Surrogate-model predictions

According to surrogate HSE06, a single Cu interstitial in the first coordination shell of Sn at a site normally held by Zn in zinc-blende ZnSe [F-43m] has a binding energy of the complex formed via Sn_Zn(0) + Cu_i(+1) → Sn_Zn–Cu_i(+1) of 0.4 eV.

According to surrogate HSE06, an extra Na atom between lattice sites adjacent to B on the In sublattice in bixbyite In2O3 [Ia-3] has a E_B (neutral) of 0.55 eV.

According to surrogate HSE06, tungsten on the yttrium site paired with an iron interstitial in bixbyite Y2O3 has a binding energy for W_Y(0) + Fe_i(0) → W_Y–Fe_i(0) of 0.85 eV.

According to surrogate HSE06, C on Si's site next to Ti on Zr's site in zircon, ZrSiO4 has a binding energy of the complex formed via C_Si(0) + Ti_Zr(0) → C_Si–Ti_Zr(0) of 0.23 eV.

According to surrogate HSE06, Ti on Si's site next to Ti on Si's site in β-Si3N4 has a complex binding energy, Ti_Si(-1) + Ti_Si(-1) → Ti_Si–Ti_Si(-2) of -0.24 eV.

At the ML-estimated HSE06 level, a C_La substitution next to an extra, interstitial sodium atom in hexagonal La2O3 shows a binding energy (positive if they attract) (C_La(+1) + Na_i(+1) → C_La–Na_i(+2)) of 0.6 eV.

At the surrogate HSE06 level, Ge substituting for Zn adjacent to the Re-on-In substitution in crystalline InGaZnO4, with Ga and Zn ordered in rows shows an energy released by the reaction Ge_Zn(+2) + Re_In(+3) → Ge_Zn–Re_In(+5) of -1.62 eV.

According to estimated HSE06, Sr at a site normally held by Ga directly beside P substituting for Sb in GaSb-I has a neutral complex dissociation energy of 0.51 eV.

According to ML-predicted HSE06, a Li atom at an interstitial site beside Te on the Ge site in germanium has a pair binding energy at total charge +3 of -0.56 eV.

At the ML-estimated HSE06 level, substitutional Nb on the W site with Zn substituting for W as its nearest neighbour in 2H-WSe2 shows a binding energy (positive if they attract) (Nb_W(-1) + Zn_W(0) + h⁺ → Nb_W–Zn_W(0)) of 0.39 eV.

According to ML-HSE06, the As_O-Ba_Al pair in corundum (Al2O3) has a complex binding energy for total charge 0 of 1.81 eV.

At the estimated HSE06 level, Ag on Zr's site next to Sr on Zr's site in monoclinic ZrO2 shows a fixed-charge binding energy (q = -1) of 1.24 eV.

At the estimated HSE06 level, Zr on Ga's site next to interstitial Mn in zinc-blende GaAs [F-43m] shows a binding energy associated with Zr_Ga(+1) + Mn_i(0) + e⁻ → Zr_Ga–Mn_i(0) of 0.31 eV.

According to ML-predicted HSE06, Pd on the Si site beside Pd replacing a Si atom in diamond cubic Si [Fd-3m] has a stabilization energy of the pair in Pd_Si(0) + Pd_Si(0) → Pd_Si–Pd_Si(0) of 1.27 eV.

According to ML-predicted HSE06, the C_Si-Sc_C complex in 3C-SiC [F-43m] has a stabilization energy of the pair in C_Si(0) + Sc_C(0) → C_Si–Sc_C(0) of 2.43 eV.

At the ML-HSE06 level, Al on Mg's site next to Ti on Mg's site in MgO [Fm-3m] shows a binding energy (positive if they attract) (between neutral defects) of 0.14 eV.

At the ML-HSE06 level, an extra, interstitial iron atom beside a silicon atom occupying a hafnium site in polar orthorhombic HfO2 [Pca21] shows a binding energy of the -3 complex of 0.94 eV.

According to ML-HSE06, a complex of Ga in place of one P atom and Mg on the In site in zinc-blende InP has a pair binding energy at total charge -1 of 0.24 eV.

At the ML-HSE06 level, a nearest-neighbor pair of a P_Ga substitution and C at a Ga site in wurtzite GaN [P63mc] shows a binding energy (positive if they attract) (between neutral defects) of 1.58 eV.

At the ML-HSE06 level, the first-neighbour pair formed by the Mn_Sc substitutional defect and Mg on the Sc sublattice in cubic Sc2O3 shows an energy gain upon Mg_Sc(-1) + Mn_Sc(-2) → Mg_Sc–Mn_Sc(-3) of -0.38 eV.

According to ML-predicted HSE06, the first-neighbour pair formed by a single Co interstitial and the Na_Zn substitutional defect in wurtzite ZnO [P63mc] has a binding energy (positive if they attract) (Na_Zn(-1) + Co_i(+2) → Na_Zn–Co_i(+1)) of 1.36 eV.

At the ML-predicted HSE06 level, a complex of substitutional F on the O sublattice and Li at a La site in rhombohedral LaAlO3 shows a binding energy (attraction positive) for F_O(+1) + Li_La(-1) → F_O–Li_La(0) of 0.45 eV.

At the ML-predicted HSE06 level, Cu in place of one Al atom next to Hf replacing an Al atom in zinc-blende AlAs shows a binding energy with the Fermi level at the valence band's top of 0.16 eV.

At the ML-estimated HSE06 level, the Be_Ca-F_i complex in CaF2 [Fm-3m] shows a stabilization energy of the pair in Be_Ca(-2) + F_i(-1) → Be_Ca–F_i(-3) of -0.34 eV.